About these data: all values are estimated by a machine-learned model of the named method and are neither calculated nor measured. Some random noise has been added.

Using ML-r2SCAN, we find that the relaxed film-substrate work of separation for Pd(001)/rutile-type IrO2(110) with 8.0e14 Cl atoms per square centimetre between film and substrate (remark: not checked against measurements) is 0.8 J/m².
The work of separation obtained with ML-r2SCAN+rVV10 for a layer of Ir(111) on a substrate of OsO2(110) (rutile structure) with Cl at 0.20 monolayer coverage sandwiched between them (remark: this method has passed no lab check, and failed one on pairs that react) is 0.6 J/m².
We consider the Au(111)/VSi2(0001) (C40 structure) interface after the addition of 13.2 Zr atoms per square nanometre (remark: not checked against measurements), for which the ML-r2SCAN relaxed work of separation is 3.4 J/m2.
We consider the Sc(0001)/Ta-ended CuAl2-type Ta2B(001) interface with 11.0 S atoms per square nanometre (remark: not checked against measurements), for which the ML-r2SCAN relaxed adhesion energy (work per area to split the interface, minimized over which surface keeps the impurity) is 2.83 J/m2.
The relaxed interfacial work of separation for W(110) on Si-ended 312 MAX-type Ti3SiC2(0001) with 8.6e14 atoms/cm² of Cl trapped beneath the film (remark: this method has passed no lab check, and failed one on pairs that react), according to ML-r2SCAN+rVV10, is about 0.5 J/m².
Modelling an overlayer of Ag(111) on Si-ended V3Si(111) (A15 structure) with 5.3 F atoms per square nanometre at the buried interface (remark: this method has passed no lab check, and failed one on pairs that react) with ML-r2SCAN+rVV10, one finds that the relaxed separation work (lower of the values for leaving the impurity on the film or on the substrate) is 0.87 J/m².
Going by ML-r2SCAN, the relaxed adhesion energy (work per area to split the interface, minimized over which surface keeps the impurity) for Rh(111) bonded to TiO2(110) (rutile structure) with 3.9e14 H atoms per square centimetre in between (remark: not checked against measurements) should be 0.7 J/m².
The ML-r2SCAN number for the relaxed work of separation (cost per unit area of detaching the film, with the impurity on the more favourable face) of the interface between Ag(111) and TiN(110) (rock salt structure) containing 4.6 atoms/nm² of F (remark: not checked against measurements) is 0.3 J/m2.
The ML-r2SCAN+rVV10 number for the work of separation after relaxation of the Co(0001)/corundum-type In2O3(01-12) interface after the addition of 4.7 atoms/nm² of S (remark: this method failed a lab check: a work of adhesion's change between two substrates) is about 0.7 J/m².
Our ML-r2SCAN estimate of the relaxed separation work (lower of the values for leaving the impurity on the film or on the substrate) for the Au(001)/NaCl(001) (rock salt structure) stack with Cl impurities at 7.7e14 cm⁻² between the layers (remark: not checked against measurements) is about 0.2 J/m².
For reference, the ML-r2SCAN+rVV10 relaxed separation work for a film of Co(0001) on rutile-type TiO2(100) with 2.5 F atoms per square nanometre at the interface (remark: this method failed a lab check: a work of adhesion's change between two substrates) is 1.2 J/m².
